Estimated by a model fitted to DFT

P4/nmm PrOI(001) on P21/c NdSe2(100) by ML-estimated r2SCAN+rVV10 -> ideal work of separation 0.42 J/m2
SrO(110) (rock salt structure)–Ti(0001) interface by ML-estimated r2SCAN+rVV10 (remark: this method failed a lab check: a work of adhesion's change between two substrates) -> ideal work of separation 2.28 J/m2
Ba2ZnN2(110) [I4/mmm]/Ho2O2Se(0001) [P-3m1] by ML-estimated r2SCAN+rVV10 -> ideal work of separation 0.78 J/m2
Na2O(110) (antifluorite structure)–Ca(001) interface by ML-estimated r2SCAN+rVV10 (remark: this method failed a lab check: a work of adhesion's change between two substrates) -> ideal work of separation 1.01 J/m2
AcOCl(001) [P4/nmm]/TiO2(100) [P42/mnm] by ML-estimated r2SCAN+rVV10 -> ideal work of separation 0.54 J/m2
Pt2Si(101) [I4/mmm]/Cu(100) [Fm-3m] by ML-estimated r2SCAN+rVV10 -> ideal work of separation 2.98 J/m2
I41md NbAs(103) on Fm-3m VN(100) by ML-estimated r2SCAN+rVV10 -> ideal work of separation 1.41 J/m2
Zr(0001) [P63/mmc]/MgPd(100) [Pm-3m] by ML-estimated r2SCAN+rVV10 -> ideal work of separation 3.84 J/m2
TmAu(100) [Pm-3m]/Ti4O5(100) [I4/m] by ML-estimated r2SCAN+rVV10 -> ideal work of separation 2.73 J/m2
MgAl2O4(110) [Fd-3m]/KTaO3(110) [Pm-3m] by ML-estimated r2SCAN+rVV10 -> ideal work of separation 2.7 J/m2
Fe(110) [Im-3m]/NaYS2(10-14) [R-3m] by ML-estimated r2SCAN+rVV10 (remark: this method failed a lab check: work of separation) -> ideal work of separation 1.39 J/m2
CaCd2P2(10-11) [P-3m1]/ZnO(10-10) [P63mc] by ML-estimated r2SCAN+rVV10 -> ideal work of separation 1.12 J/m2
Fm-3m Pt(110) on I41/amd Mo2N(100) by ML-estimated r2SCAN+rVV10 -> ideal work of separation 4.05 J/m2
YNbO4(010) [C2/c]/La2O2Te(101) [I4/mmm] by ML-estimated r2SCAN+rVV10 -> ideal work of separation 0.61 J/m2
La(001) on TiAl-ended Ti3AlC(001) (antiperovskite structure) by ML-estimated r2SCAN+rVV10 (remark: this method has passed no lab check, and failed one on pairs that react) -> ideal work of separation 1.99 J/m2
PaN(100) [Fm-3m]/CuTe(001) [Pmmn] by ML-estimated r2SCAN+rVV10 -> ideal work of separation 1.54 J/m2
RuB2(110) [Pmmn]/LaSF(001) [P4/nmm] by ML-estimated r2SCAN+rVV10 (remark: this method failed a lab check: work of separation) -> ideal work of separation 1.16 J/m2
Y2C3(110) [I-43d]/Ni(110) [Fm-3m] by ML-estimated r2SCAN+rVV10 -> ideal work of separation 3.48 J/m2
Fe3Al(111) [Fm-3m]/GaAs(111)B [F-43m] by ML-estimated r2SCAN+rVV10 (remark: this method failed a lab check: work of separation) -> ideal work of separation 2.77 J/m2
CoB(001) [Pnma]/MgGeP2(100) [I-42d] by ML-estimated r2SCAN+rVV10 (remark: this method failed a lab check: work of separation) -> ideal work of separation 2.88 J/m2
CuZn(110) on TaN-ended TaN(0001) (ε-TaN structure) by ML-estimated r2SCAN+rVV10 (remark: this method has passed no lab check, and failed one on pairs that react) -> ideal work of separation 2.05 J/m2
Ca(100) [Fm-3m]/YSe(100) [Fm-3m] by ML-estimated r2SCAN+rVV10 -> ideal work of separation 1.03 J/m2
Pt2Si(101) [I4/mmm]/ZnAs(001) [Pbca] by ML-estimated r2SCAN+rVV10 (remark: this method failed a lab check: work of separation) -> ideal work of separation 1.78 J/m2
ZnSe(100) [F-43m]/Ba2ZnN2(001) [I4/mmm] by ML-estimated r2SCAN+rVV10 -> ideal work of separation 1.42 J/m2